Within ML-HSE06, on the structure from HSEsol, triclinic CaFe3Ce2Sn2O12 (P1, triclinic) is found to have an ε∞ (HSE06) of 4.64.
Zn26SnTe27 (Cm) was studied in ML-r²SCAN, where its optical dielectric constant calculated with r2SCAN equals 8.2.
tetragonal RbBaBr3 (P4/mmm, tetragonal) was studied in ML-r²SCAN, where its optical dielectric constant calculated with r2SCAN equals 2.71.
Cs2SiS3 (C2/m) was studied in ML-HSE, where its high-frequency dielectric constant equals 3.31.
Within ML-HSE, monoclinic KFeHSb3O10 (C2/c, monoclinic) is found to have a high-frequency dielectric constant of 3.49.
Within ML-HSE, NiTaF6 (Fddd) is found to have a high-frequency dielectric constant of 2.22.
Within ML-HSE, trigonal SrVIrO6 (P-31c, trigonal) is found to have a high-frequency dielectric constant of 6.63.
trigonal Cs4K6Ni5H20 (P31m, trigonal) was studied in ML-HSE, where its high-frequency dielectric constant equals 3.04.
tetragonal RbNaAl2Te4 (P4/nbm, tetragonal) was studied in ML-HSE, where its high-frequency dielectric constant equals 5.57.
rhombohedral Ni5Cr(PO4)6 (R3, rhombohedral) was studied in ML-r2SCAN+U and HSE06, where its high-frequency dielectric constant equals 6.37.
Within ML-r²SCAN, hexagonal Ba2Mg2AgP3 (P63/mmc, hexagonal) is found to have a high-frequency dielectric constant of 8.5.
LaSe2 (C2/m) was studied in ML-r²SCAN, where its optical dielectric constant calculated with r2SCAN equals 7.68.
Within ML-r2SCAN and r2SCAN+rVV10, Be14Zn7Sn3Te24 (C2/m) is found to have a high-frequency dielectric constant of 8.8.
CsGe4BSe10 (I-4) was studied in ML-r²SCAN, where its optical dielectric constant calculated with r2SCAN equals 4.80.
Within ML-r²SCAN, orthorhombic YGa(SbO3)2 (Pca21, orthorhombic) is found to have an optical dielectric constant calculated with r2SCAN of 4.39.
Within ML-HSE, Y3CrO5(OH)3 (P21/m) is found to have a high-frequency dielectric constant of 3.59.